A fitted model's guesses for known or invented materials (not first-principles results).

Within ML-DFT-r2SCAN, the a-Al₂O₃/AuLa interface (remark: a learned potential made the glass; this method failed a lab check) is found to have an effective work function of the metal on the dielectric of 3.43 eV.

Ir(111) on SiC(110) (zinc blende structure) was studied in ML-r2SCAN+rVV10 with HSE06 band edges, where its Schottky barrier to the conduction band equals 0.90 eV.

tetragonal ZrSiSe (001) on top of tetragonal ThOTe (001) was studied in ML-r2SCAN+rVV10 (remark: this method failed a lab check), where its interfacial work of separation equals 0.30 J/m2.

SbSe₂ (100) [C2/m] covered by tetragonal NdSF (001) was studied in ML-r2SCAN+rVV10 with HSE06 band edges (remark: 4f levels left out), where its valence-band offset (NdSF minus SbSe₂) equals -1.39 eV.

Rh in the Cu matrix (T = 550 K) was studied in ML-DFT-r2SCAN, where its GB segregation free energy equals -0.13 eV.

Hg₂(PO₄)Cl [C2/c, monoclinic] was studied in ML-DFT-HSE06, where its predicted energy band gap equals 3.09 eV.

A (001) slab of ZnGa₈Cu₇Si₇Ni₇ [I4̄2m, tetragonal] was studied in ML-DFT-r2SCAN, where its surface energy σ equals 1.30 J/m2.

amorphous Si68Mg32 oxynitride with 30% N was studied in ML-r2SCAN+rVV10 (remark: a learned potential made the glass), where its formation energy E_f equals -2.37 eV/atom.

Within ML-r2SCAN+rVV10, amorphous Zr52Si39La9 oxide (remark: a learned potential made the glass) is found to have a density of 4.35 g/cc.

Within ML-r2SCAN+rVV10, the Sr (111)/orthorhombic perovskite-type LaScO₃ (010) interface (remark: this method failed a lab check) is found to have an interfacial work of separation of 1.86 J/m2.

rhombohedral CuAlO₂ (011̄2) covered by trigonal Te (101̄0) was studied in ML-r2SCAN+rVV10 with HSE06 band edges, where its valence-band offset (Te minus CuAlO₂) equals 1.19 eV.

Within ML-r2SCAN+rVV10, Cs4CuGaSe4 [I222] is found to have an average electron effective mass of 0.38 m0.

a Pb (111) contact to 1L-PbI₂ was studied in ML-r2SCAN+rVV10 with HSE06 band edges (remark: this method failed a lab check), where its Schottky barrier to the conduction band equals -0.30 eV.

Sc₄Co₂PdPt [P4̄2m, tetragonal] was studied in ML-DFT-r2SCAN, where its bare plasma frequency ωpl equals 4.30 eV.

a cubic PtSn₂ (111)/orthorhombic AgCd₂GaS₄ (100) Schottky contact was studied in ML-r2SCAN+rVV10 with HSE06 band edges (remark: this method failed a lab check), where its Schottky barrier to the conduction band equals 0.77 eV.

Within ML-RPBE, a (012̄) slab of C₁₆H₁₆N₂S₂ [P1̄, triclinic] is found to have a RPBE adsorption energy of O of 1.60 eV.

Within ML-DFT-PBEsol, Sc₈S [I4/mmm, tetragonal] is found to have a predicted energy band gap of 0.00 eV.

Within ML-DFT-r2SCAN, Y₆V₃O₂ [I4/mmm, tetragonal] is found to have a bulk resistivity at room temperature of 145 μΩ-cm.

Within ML-r2SCAN+U, Be2ZnCoO4 [P4/mnc] is found to have a shear modulus G of 77 GPa.

an orthorhombic TiGe₂ (001)/orthorhombic SrY₂O₄ (101) Schottky contact, coincidence cell 3 was studied in ML-r2SCAN+rVV10 with HSE06 band edges (remark: this method failed a lab check), where its Schottky barrier to the conduction band equals 1.67 eV.

Within ML-r2SCAN+rVV10 with HSE06 band edges, the Co (0001)/In₂O₃ (0001) (corundum type) interface is found to have a Schottky barrier to the conduction band of -0.25 eV.

Within ML-r2SCAN+rVV10, amorphous tantalum tungsten oxide (Ta₀.₇W₀.₃O₂.₆₅) (remark: a learned potential made the glass) is found to have a density of 6.68 g/cc.

Within ML-r2SCAN+rVV10, amorphous zirconium germanium bismuth oxide (Zr₀.₇Ge₀.₂Bi₀.₁O₁.₉₅) (remark: a learned potential made the glass) is found to have a formation energy E_f of -3.08 eV/atom.

Pr3NbSnP3O16 [Cmcm] was studied in ML-r2SCAN+U and HSE06, where its static k value equals 11.8.

Within ML-HSE06 + SOC, In0.125Ga0.875As0.0625P0.9375/Al0.6875Ga0.3125As on GaAs(001) (remark: this method failed a lab check) is found to have a valence-band offset (In₀.₁₂₅Ga₀.₈₇₅As₀.₀₆₂₅P₀.₉₃₇₅ minus Al₀.₆₈₇₅Ga₀.₃₁₂₅As) of 0.08 eV.

Within ML-r2SCAN with hybrid band edges, a film of a-La₀.₅Si₀.₅O₁.₅N₀.₁₇ on GaN (remark: a learned potential made the glass; this method failed a lab check) is found to have a conduction-band offset (La₀.₅Si₀.₅O₁.₅N₀.₁₇ minus GaN) of 2.53 eV.

Within ML-DFT-r2SCAN, V and Zr on each other's sites in Zr2V3Co [R-3m] (charge: 0) is found to have a formation energy of a close antisite pair of 1.49 eV.

Within ML-r2SCAN+rVV10 with HSE06 band edges, a Cd interstitial (Cdᵢ) in Cd₂SeS [P3m1, trigonal] (optimal growth conditions for forming the defect) (remark: further charges may be stable) is found to have a defect formation energy at mid-gap of 0.73 eV.

Within ML-DFT-r2SCAN, SrW₂O₆ [P4/mmm, tetragonal] is found to have an incompressibility of 220 GPa.

Within ML-r2SCAN+rVV10, Sm₁₆OsZn₇Sb₃₂ [I4̄2m, tetragonal] is found to have an E_f of -0.82 eV/atom.

Within ML-DFT-HSE06, Sc₃InGe₄P₄O₄ [P1, triclinic] is found to have a predicted energy band gap of 0.76 eV.

Within ML-r2SCAN+rVV10, K₁₅Na₅Sc₈H₄N₁₆ [P2₁, monoclinic] (remark: without LO-TO splitting) is found to have a top zone-centre optical mode of 1782 cm-1.